Machine-learning estimates, not calculations

* cubic lutetium monosulfide (100) deposited on CsCl-type TiRe(111): estimated r2SCAN+rVV10 work of separation per unit area 2.9 J m⁻²
* tetragonal tantalum phosphide (001) deposited on C15 PrPt2(111): estimated r2SCAN+rVV10 work of separation per unit area 3.9 J m⁻²